amorphous Al30H41N27Ca2 at 1.649 g/cm³
functional: ML-r2SCAN+rVV10
remark: a learned potential made the glass; the potential biases the coordination
mean coordination: 4.4

a-Sb25Se38S37
functional: ML-r2SCAN+rVV10
remark: a learned potential made the glass
mean coordination: 2.3

amorphous Ge26Se28Te46
functional: ML-r2SCAN+rVV10
remark: a learned potential made the glass
mean coordination: 2.6

a-Se27In29Te44
functional: ML-r2SCAN+rVV10
remark: a learned potential made the glass
mean coordination: 3.1

amorphous C53H47 at 1.716 g/cm³
functional: ML-r2SCAN+rVV10
remark: a learned potential made the glass; the potential biases the coordination
mean coordination: 3.4

a-Zr52Si48
functional: ML-r2SCAN
remark: a learned potential made the glass
mean coordination: 11.4

amorphous As23Sn7Te31Se39
functional: ML-r2SCAN+rVV10
remark: a learned potential made the glass
mean coordination: 2.5

a-B64H16Si12C8 (density 2.796 g/cm³)
functional: ML-r2SCAN+rVV10
remark: a learned potential made the glass; the potential biases the coordination
mean coordination: 5.6

a-B51Hf49 (density 1.868 g/cm³)
functional: ML-r2SCAN+rVV10
remark: a learned potential made the glass; the potential biases the coordination
mean coordination: 6.9

a-Sc44C49N7 (density 2.505 g/cm³)
functional: ML-r2SCAN+rVV10
remark: a learned potential made the glass; the potential biases the coordination
mean coordination: 5.1

a-As24Si14Sb3Se59
functional: ML-r2SCAN+rVV10
remark: a learned potential made the glass
mean coordination: 2.5

amorphous Co41Fe34Ta11Cu14
functional: ML-r2SCAN
remark: a learned potential made the glass
mean coordination: 12.6